Machine-learning estimates for known or invented materials (not calculations)

We ran ML-r2SCAN+rVV10 on CaYInCl6 (No. 163) and found that its bulk modulus is 18.9 GPa.